Surrogate-model predictions

1. film of tetragonal Cu<sub>2</sub>CdGeSe<sub>4</sub>(001) on rock-salt NiO(100): estimated r2SCAN+rVV10 ideal work of separation 0.8 J m⁻²
2. Fm-3m MgS(100) on Immm LiC(011): estimated r2SCAN+rVV10 ideal work of separation 0.7 J m⁻²
3. film of fcc Pd(110) on fcc Co(111): estimated r2SCAN+rVV10 ideal work of separation 3.5 J m⁻²
4. film of hexagonal Ru(0001) on trigonal CaIr<sub>2</sub>P<sub>2</sub>(10-10): estimated r2SCAN+rVV10 (remark: this method failed a lab check: work of separation) ideal work of separation 2.4 J m⁻²
5. film of rutile IrO<sub>2</sub>(110) on hexagonal TaB<sub>2</sub>(0001): estimated r2SCAN+rVV10 ideal work of separation 4.6 J m⁻²
6. film of hexagonal Ta<sub>5</sub>N<sub>6</sub>(10-10) on fergusonite GdNbO<sub>4</sub>(110): estimated r2SCAN+rVV10 (remark: this method failed a lab check: work of separation) ideal work of separation 2.1 J m⁻²
7. film of fcc Th(100) on hexagonal Hf(0001): estimated r2SCAN+rVV10 ideal work of separation 2.8 J m⁻²
8. film of tetragonal TiGa<sub>3</sub>(001) on monoclinic Hf<sub>2</sub>Te(001): estimated r2SCAN+rVV10 ideal work of separation 1.9 J m⁻²
9. film of pyrochlore La<sub>2</sub>Zr<sub>2</sub>O<sub>7</sub>(110) on monoclinic Cu<sub>2</sub>SnS<sub>3</sub>(010): estimated r2SCAN+rVV10 ideal work of separation 1 J m⁻²
10. film of tetragonal Nb<sub>5</sub>Te<sub>4</sub>(110) on cubic ErNiSb(110): estimated r2SCAN+rVV10 (remark: this method failed a lab check: work of separation) ideal work of separation 1.2 J m⁻²
11. P63/mmc Ti2GaN(10-10) on Fd-3m YPt2(110): estimated r2SCAN+rVV10 ideal work of separation 2.1 J m⁻²
12. Tl(0001) bonded to Sb<sub>2</sub>O<sub>3</sub>(100): estimated r2SCAN+rVV10 (remark: this method failed a lab check: a work of adhesion's change between two substrates) ideal work of separation 0.2 J m⁻²
13. film of trigonal CaI<sub>2</sub>(0001) on hexagonal MgTe(10-10): estimated r2SCAN+rVV10 ideal work of separation 0.2 J m⁻²
14. film of tetragonal Ti<sub>2</sub>N(110) on orthorhombic Ta<sub>5</sub>B<sub>6</sub>(010): estimated r2SCAN+rVV10 ideal work of separation 5 J m⁻²
15. film of orthorhombic PtGe<sub>2</sub>(110) on tetragonal V<sub>3</sub>B<sub>2</sub>(201): estimated r2SCAN+rVV10 ideal work of separation 3.1 J m⁻²
16. film of chalcopyrite-type CuPN<sub>2</sub>(101) on hexagonal BeO(11-20): estimated r2SCAN+rVV10 ideal work of separation 0.9 J m⁻²
17. Cu(001) bonded to Ti<sub>2</sub>N(110): estimated r2SCAN+rVV10 (remark: this method has passed no lab check, and failed one on pairs that react) ideal work of separation 3.3 J m⁻²
18. film of bcc Nb(110) on monoclinic Li<sub>3</sub>TaO<sub>4</sub>(001): estimated r2SCAN+rVV10 (remark: this method failed a lab check: work of separation) ideal work of separation 1.4 J m⁻²
19. film of hexagonal Ti<sub>5</sub>Si<sub>3</sub>(0001) on rhombohedral NdAlO<sub>3</sub>(01-12): estimated r2SCAN+rVV10 (remark: this method failed a lab check: work of separation) ideal work of separation 2.1 J m⁻²
20. film of rutile RuO<sub>2</sub>(110) on cubic SrS(100): estimated r2SCAN+rVV10 (remark: this method failed a lab check: work of separation) ideal work of separation 0.9 J m⁻²
21. film of cubic LuRh<sub>2</sub>(100) on fcc Ag(110): estimated r2SCAN+rVV10 ideal work of separation 2.8 J m⁻²
22. Pm-3m HoRh(110) on P63/mmc NiSb(0001): estimated r2SCAN+rVV10 ideal work of separation 3.1 J m⁻²
23. P63/mmc TiSe(10-10) on Pm-3m RbAu(110): estimated r2SCAN+rVV10 (remark: this method failed a lab check: work of separation) ideal work of separation 0.7 J m⁻²
24. Cmcm NiB(110) on P63/mmc Co(10-11): estimated r2SCAN+rVV10 ideal work of separation 3.9 J m⁻²